Wherever a method is named below, the value is a machine-learned estimate of what it would give, not a calculation or measurement. Some random noise has been added.

The ML-predicted r2SCAN result for the interface segregation energy of an extra Pd atom between lattice sites at an interface site in the TiSi/Ge(111) stack (remark: an idealized interface) is about -1.40 eV.
Applied to interstitial Al at the interface of ScPt3 on Si(111) (remark: an idealized interface), ML-predicted r2SCAN gives the interfacial dopant segregation energy as -3.4 eV.
In the ML-predicted r2SCAN description of the Zr3Au/Ge(001) interface with a single Ag interstitial (remark: an idealized interface), the bulk-to-interface transfer energy (dopant energy at the best interface site minus that in the semiconductor) is about -2.4 eV.
When a single Ga atom replacing Si at an interface site in the Mo/Si(111) stack (remark: an idealized interface) is treated with ML-predicted r2SCAN, the interfacial segregation energy is -0.9 eV.
The table lists the ML-predicted r2SCAN segregation energy for substitutional Sb at the junction of TiSi (FeB type) and Ge(111) (remark: an idealized interface) as -0.7 eV.
Next is substitutional Sb on the Si site at the interface between amorphous Y0.6B0.4O1.5 and Si(001) (remark: an idealized interface; a learned potential made the glass), where ML-predicted r2SCAN puts the solute segregation energy (energy with the dopant at its preferred interface site less that with it in the semiconductor) at -0.2 eV.
For reference, the ML-predicted r2SCAN energy of segregation (dopant at the optimal interface site minus dopant in the semiconductor) for the Ag interstitial at the junction of MgPd and Si(111) (remark: an idealized interface) is -1.85 eV.
The entry for the Y/Si(001) interface with substitutional Be on the Si site (remark: an idealized interface) records the ML-predicted r2SCAN bulk-to-interface transfer energy (dopant energy at the best interface site minus that in the semiconductor) as -1.7 eV.
Within ML-predicted r2SCAN, the segregation energy (best interface site versus semiconductor bulk, negative values favour pile-up) for P substituting for Ge where VB meets Ge(001) (remark: an idealized interface) comes to -1.4 eV.
ML-predicted r2SCAN puts the bulk-to-interface transfer energy (dopant energy at the best interface site minus that in the semiconductor) for an interstitial Li atom where RhO2 meets SiGe(001) (remark: an idealized interface) at about -1.5 eV.
We report the ML-predicted r2SCAN interfacial segregation energy for P on the Si sublattice where Y3Si5 (AlB2 type with ordered vacancies) meets SiGe(001) (remark: an idealized interface) as about -0.7 eV.
At the ML-predicted r2SCAN level, the segregation energy for Cl at an interstitial site in the interfacial region of NbIr3/Ge(110) (remark: an idealized interface) is -2.80 eV.
[ML-predicted r2SCAN] The segregation energy (dopant energy at the best interface site minus that inside the semiconductor) for the Pt_i defect at the interface of Ta (bcc) on SiGe(110) (remark: an idealized interface) is -2.73 eV.
For reference, the ML-predicted r2SCAN dopant segregation energy for Mo2N (relaxed from COD 1541975) on Ge(001) with S on the Ge sublattice at the interface (remark: an idealized interface) is about -2.2 eV.
